{"compound": "InTiTaO6", "space_group": "P-31c", "system": "at 300 K", "method": "ML-r²SCAN", "frequency below which heat is carried (50%) [cm-1]": 59}
{"compound": "BaMg3O4", "space_group": "P-62c", "system": "at 300 K", "method": "ML-r²SCAN", "frequency below which heat is carried (50%) [cm-1]": 87}
{"compound": "InSc₃N₄", "space_group": "C2/m", "system": "at a temperature of 300 K", "method": "ML-r²SCAN", "frequency below which heat is carried (50%) [cm-1]": 88}
{"compound": "Sr₈Ta₆Mn₁₀O₃₃", "space_group": "Cmce", "system": "at a temperature of 300 K", "method": "ML-r2SCAN+U", "frequency below which heat is carried (50%) [cm-1]": 45}
{"compound": "SrCdSiS4", "space_group": "I-4", "system": "at 300 K", "method": "ML-r2SCAN+rVV10", "frequency below which heat is carried (50%) [cm-1]": 30}
{"compound": "AgScHfO₄", "space_group": "Pmc2₁", "system": "at a temperature of 300 K", "method": "ML-r²SCAN", "frequency below which heat is carried (50%) [cm-1]": 89}
{"compound": "NaSc2GaAg2Te6", "space_group": "P212121", "system": "at 300 K", "method": "ML-r2SCAN+rVV10", "frequency below which heat is carried (50%) [cm-1]": 21}
{"compound": "Li₃Al(BO₃)₂", "space_group": "P-1", "system": "at a temperature of 300 K", "method": "ML-r²SCAN", "frequency below which heat is carried (50%) [cm-1]": 74}
{"compound": "Ba2Ca2BiSbSe", "space_group": "Cmcm", "system": "at 300 K", "method": "ML-r2SCAN+rVV10", "frequency below which heat is carried (50%) [cm-1]": 38}
{"compound": "ZnTcO3F3", "space_group": "Pmn21", "system": "at 300 K", "method": "ML-r²SCAN", "frequency below which heat is carried (50%) [cm-1]": 48}
{"compound": "Ti₂Cu₆Cl₂O₄F₁₁", "space_group": "P-1", "system": "at a temperature of 300 K", "method": "ML-r²SCAN", "frequency below which heat is carried (50%) [cm-1]": 49}
{"compound": "RbZnCu₂SnRhS₆", "space_group": "P2₁/c", "system": "at a temperature of 300 K", "method": "ML-r²SCAN", "frequency below which heat is carried (50%) [cm-1]": 37}
{"compound": "Na₃AsO₃S", "space_group": "R3c", "system": "at a temperature of 300 K", "method": "ML-r²SCAN", "frequency below which heat is carried (50%) [cm-1]": 47}
{"compound": "InSiTe", "space_group": "R-3m", "system": "at a temperature of 300 K", "method": "ML-r2SCAN+rVV10", "frequency below which heat is carried (50%) [cm-1]": 47}
{"compound": "SrHfGe2O7", "space_group": "C2", "system": "at 300 K", "method": "ML-r²SCAN", "frequency below which heat is carried (50%) [cm-1]": 65}
{"compound": "GeTe₂ (germanium ditelluride)", "space_group": "I-42d", "system": "at a temperature of 300 K", "method": "ML-r2SCAN+rVV10", "frequency below which heat is carried (50%) [cm-1]": 30}